A fitted model's guesses (not calculations):

## Zr5Si3 on top of 4H-SiC(000-1)
ML-DFT-r2SCAN results
interface energy: 1.82 J/m²

## Si0.37La0.34Hf0.19Ta0.1O1.88 glass
ML-r2SCAN with HSE06's shift results
remark: a learned potential made the glass; this method failed a lab check
estimated Tauc gap: 5.61 eV

## Be13C5N2 (Cm, No. 8)
ML-DFT-r2SCAN results
estimated band gap: 1.64 eV

## MgPb2Se3 (P2_1/m, No. 11)
ML-DFT-r2SCAN results
electronic permittivity by r2SCAN: 11.1

## Ge3La2NNi4 (P-4m2, No. 115)
ML-DFT-r2SCAN results
plasma frequency: 3.65 eV

## Ta14NbRu (Cmmm)
ML-DFT-r2SCAN results
bulk modulus: 208 GPa

## Sr3Cu5Ni3P4 (Immm)
ML-DFT-r2SCAN results
shear modulus: 44.5 GPa

## Hf on ZnS(001)
ML-DFT-r2SCAN results
interface energy: -0.83 J/m²

## Cs2HgSnTe4 (P2_1, No. 4)
ML-r2SCAN+rVV10 results
hole mass: 1.03 m_e

## ordered Cs1.5Na0.5TlBr3 (C2/m, No. 12)
ML-r2SCAN+rVV10 results
hole mass: 3.8 m_e

## AsBHgSe (R3m, No. 160), Hg-on-B antisite defect
ML-r2SCAN+rVV10 with HSE06 band edges results
remark: further charges may be stable
transition level above valence band (0/-1): 0.20 eV

## sodium niobate/lead titanate heterojunction on a (001) SrTiO3 substrate
an ML model of a dielectric-dependent hybrid+SOC results
remark: this method failed a lab check
electron barrier from the first layer into the second: 0.19 eV